In$_{4}$Ni$_{6}$Sn$_{2}$Pt$_{3}$ (P4mm, #99) / ML-DFT (r2SCAN) / predicted bandgap energy 0.0 eV
Mn3AlTi4N7 (P3m1) / ML-DFT (PBEsol) / G 137 GPa
CsCeSeS (C2/m, #12) / ML-DFT (r2SCAN) / optical dielectric constant 4.8
BaSr$_{3}$Sn$_{2}$Ge$_{6}$O$_{20}$ (Cc, #9) / ML-DFT (r2SCAN) / G 43 GPa
amorphous Si89Ti11 oxynitride with 36% N / ML-r2SCAN+rVV10 (remark: a learned potential made the glass) / Young's modulus E 127 GPa
SrMn2Os2 (I4/mmm) / ML-DFT (r2SCAN) / intrinsic resistivity at 300 K 48 μΩ·cm
B$_{13}$C$_{2}$(0001)/Al(111) junction / ML-r2SCAN+rVV10 (remark: this method failed a lab check) / interfacial work of separation 3.2 J/m^2
BaSrZn5Rh5 (Pmmm) / ML-DFT (r2SCAN) / predicted bandgap energy 0.0 eV